hexagonal MoTe₂(0001) with a Re(101̄1) overlayer / ML-r2SCAN+rVV10 with HSE06 band edges (remark: this method failed a lab check) / electron barrier: 0.44 eV